This document contains no calculations or measurements, only machine-learned estimates of what each named method would give. Some random noise has been added.

Our surrogate HSE estimate of the binding energy of the complex (neutral pair from neutral constituents, > 0 is attractive) for a Mo–vacancy defect pair (Mo_In–V_In) in InP (indium phosphide) is 0.9 eV.
For the W_i-Hf_i associate in zinc telluride, the E_bind for neutral defects (> 0 is attractive) expected from surrogate HSE is about 1.51 eV.
At the surrogate HSE level, the binding energy (neutral pair from neutral constituents, positive if bound) for substitutional arsenic on the oxygen site complexed with substitutional sodium on the germanium site in α-quartz germanium dioxide (P3_121) is 5.9 eV.
Property: binding energy (positive if they attract) (between neutral defects); system: H on F's site next to interstitial Cl in CaF2 (Fm-3m); surrogate HSE value: about 3.9 eV.
As for a defect pair in single-layer MoTe2 with an adsorbed nitrogen atom next to a single cobalt adatom, the pair stabilization energy (energy saved by combining two neutral defects into a neutral complex) with surrogate HSE comes out at 1.45 eV.
Method: surrogate HSE; property: binding energy (positive if they attract) (between neutral defects); structure: the Ag_Hf–Co_i complex in hafnium oxide (HfO2) (#29); value: 5.9 eV.
The binding energy (positive if they attract) (between neutral defects) for Hf on Zn's site next to interstitial Co in ZnTe (F-43m), according to surrogate HSE, is 1.9 eV.
With surrogate HSE, the pairing energy (neutral defects, positive means attraction) for Ag on B's site next to Cd on B's site in h-BN (P63/mmc) is 1.8 eV.
Density functional theory with surrogate HSE puts the association energy (neutral defects, isolated defects minus complex) for La on Hf's site next to interstitial S in monoclinic HfO2 (P21/c) at 1.8 eV.
When the defect formed when the W vacancy captures the iron adatom in single-layer WSe2 is treated with surrogate HSE, the binding energy (neutral pair relative to its separate neutral parts, positive if bound) is about 4.8 eV.
With exchange and correlation described by surrogate HSE, the binding energy of the complex for neutral defects (positive = bound) for the Bi-Pd pair (Bi_O–Pd_Al) in rhombohedral LaAlO3 is about 1.6 eV.
Note on a vacancy of Ge next to Ag on Ge's site in rutile GeO2 (P42/mnm): binding energy (positive if they attract) (between neutral defects) with surrogate HSE is 1.4 eV.
Checked the surrogate HSE binding energy (isolated defects minus complex) for neutral pair from neutral constituents for the Mg(Ti)–N(i) pair in rutile titania (P4_2/mnm, #136) and got 1.8 eV.
Within the surrogate HSE approximation, the association energy (isolated defects minus complex) for neutral defects for La incorporated on the Sc sublattice neighboring vanadium incorporated on the Sc sublattice in C-type scandium oxide takes the value about 0.83 eV.
